Estimates for ideal, clean interfaces

Q: What does ML-estimated r2SCAN+rVV10 give for cubic CsPbCl$_3$(100) grown on tetragonal PrOBr(001)?
A: The ideal work of separation is 0.31 J m-2.